Neural-network predictions for real and hypothetical materials

When Ru3Sr on amorphous SiO2 is calculated with ML-DFT (r2SCAN) (remark: a learned potential made the glass; this method failed a lab check), the effective work function (EWF) is 2.99 eV.

We ran ML-DFT (r2SCAN) on MgW on an a-Al2O3 substrate, with 7 interfacial O atoms per nm² (remark: a learned potential made the glass; this method failed a lab check) and found that its effective work function (EWF) is 3.40 eV.

We ran ML-DFT (r2SCAN) on Y3Si on an a-Al2O3 substrate (remark: a learned potential made the glass; this method failed a lab check) and found that its effective work function (EWF) is 3.35 eV.

When crystalline Cr3Pt on an a-ZrO2 substrate, with 7 interfacial O atoms per nm² is calculated with ML-DFT (r2SCAN) (remark: a learned potential made the glass; this method failed a lab check), the effective work function (EWF) is 4.82 eV.

We ran ML-DFT (r2SCAN) on Ru3Fe on an a-HfSiO4 substrate, with 7 interfacial O atoms per nm² (remark: a learned potential made the glass; this method failed a lab check) and found that its effective work function (EWF) is 5.66 eV.

When crystalline Al3Pt on an a-Al2O3 substrate is calculated with ML-DFT (r2SCAN) (remark: a learned potential made the glass; this method failed a lab check), the effective work function (EWF) is 3.70 eV.

When crystalline WZrC2 on an a-ZrO2 substrate, with 4.5 interfacial O atoms per nm² is calculated with ML-DFT (r2SCAN) (remark: a learned potential made the glass; this method failed a lab check), the effective work function (EWF) is 3.78 eV.

When crystalline HfTiN2 on an a-ZrO2 substrate is calculated with ML-DFT (r2SCAN) (remark: a learned potential made the glass; this method failed a lab check), the effective work function (EWF) is 3.54 eV.

We ran ML-DFT (r2SCAN) on Mg3Mo on an a-ZrO2 substrate (remark: a learned potential made the glass; this method failed a lab check) and found that its effective work function (EWF) is 3.55 eV.

We ran ML-DFT (r2SCAN) on Ni3Ir on amorphous Al2O3 (remark: a learned potential made the glass; this method failed a lab check) and found that its effective work function (EWF) is 4.47 eV.

When largely disordered Be3Pt on an a-SiO2 substrate is calculated with ML-DFT (r2SCAN) (remark: a learned potential made the glass; this method failed a lab check), the effective work function (EWF) is 4.16 eV.

When ScPt on amorphous HfSiO4 is calculated with ML-DFT (r2SCAN) (remark: a learned potential made the glass; this method failed a lab check), the effective work function (EWF) is 3.89 eV.

We ran ML-DFT (r2SCAN) on crystalline SiRu on an a-ZrO2 substrate, with 2 interfacial O atoms per nm² (remark: a learned potential made the glass; this method failed a lab check) and found that its effective work function (EWF) is 4.34 eV.

When Ca3Mo on an a-HfO2 substrate, with 2 interfacial O atoms per nm² is calculated with ML-DFT (r2SCAN) (remark: a learned potential made the glass; this method failed a lab check), the effective work function (EWF) is 3.29 eV.

We ran ML-DFT (r2SCAN) on Al3Ca on an a-Al2O3 substrate, with 4.5 interfacial O atoms per nm² (remark: a learned potential made the glass; this method failed a lab check) and found that its effective work function (EWF) is 3.33 eV.

When InTa on an a-HfO2 substrate is calculated with ML-DFT (r2SCAN) (remark: a learned potential made the glass; this method failed a lab check), the effective work function (EWF) is 3.98 eV.

When largely disordered V3Al on amorphous HfSiO4 is calculated with ML-DFT (r2SCAN) (remark: a learned potential made the glass; this method failed a lab check), the effective work function (EWF) is 4.05 eV.

When SnTa on an a-Al2O3 substrate is calculated with ML-DFT (r2SCAN) (remark: a learned potential made the glass; this method failed a lab check), the effective work function (EWF) is 4.53 eV.

When CoRh on an a-SiO2 substrate is calculated with ML-DFT (r2SCAN) (remark: a learned potential made the glass; this method failed a lab check), the effective work function (EWF) is 4.57 eV.

We ran ML-DFT (r2SCAN) on largely disordered AuMo on an a-HfO2 substrate, with 7 interfacial O atoms per nm² (remark: a learned potential made the glass; this method failed a lab check) and found that its effective work function (EWF) is 5.23 eV.

We ran ML-DFT (r2SCAN) on largely disordered La3Mg on an a-Al2O3 substrate, with 7 interfacial O atoms per nm² (remark: a learned potential made the glass; this method failed a lab check) and found that its effective work function (EWF) is 3.06 eV.

We ran ML-DFT (r2SCAN) on Rh3Nb on an a-ZrO2 substrate (remark: a learned potential made the glass; this method failed a lab check) and found that its effective work function (EWF) is 4.46 eV.

When crystalline Mo3VN4 on amorphous ZrO2 with 2 O/nm² between them is calculated with ML-DFT (r2SCAN) (remark: a learned potential made the glass; this method failed a lab check), the effective work function (EWF) is 4.30 eV.

We ran ML-DFT (r2SCAN) on Nb3Pb on an a-HfO2 substrate (remark: a learned potential made the glass; this method failed a lab check) and found that its effective work function (EWF) is 4.01 eV.

When Ca3Mn on amorphous Al2O3 is calculated with ML-DFT (r2SCAN) (remark: a learned potential made the glass; this method failed a lab check), the effective work function (EWF) is 3.29 eV.

We ran ML-DFT (r2SCAN) on Al3Fe on amorphous HfO2 (remark: a learned potential made the glass; this method failed a lab check) and found that its effective work function (EWF) is 3.45 eV.

We ran ML-DFT (r2SCAN) on MoSc on an a-SiO2 substrate (remark: a learned potential made the glass; this method failed a lab check) and found that its effective work function (EWF) is 3.34 eV.

We ran ML-DFT (r2SCAN) on Cd3Tl on an a-ZrO2 substrate (remark: a learned potential made the glass; this method failed a lab check) and found that its effective work function (EWF) is 3.89 eV.

We ran ML-DFT (r2SCAN) on crystalline RuV on an a-Al2O3 substrate, with 7 interfacial O atoms per nm² (remark: a learned potential made the glass; this method failed a lab check) and found that its effective work function (EWF) is 5.01 eV.

We ran ML-DFT (r2SCAN) on CrFe on an a-ZrO2 substrate (remark: a learned potential made the glass; this method failed a lab check) and found that its effective work function (EWF) is 4.19 eV.

When crystalline MoNiN2 on an a-HfO2 substrate is calculated with ML-DFT (r2SCAN) (remark: a learned potential made the glass; this method failed a lab check), the effective work function (EWF) is 4.23 eV.

We ran ML-DFT (r2SCAN) on crystalline CuNi on an a-ZrO2 substrate, with 4.5 interfacial O atoms per nm² (remark: a learned potential made the glass; this method failed a lab check) and found that its effective work function (EWF) is 5.36 eV.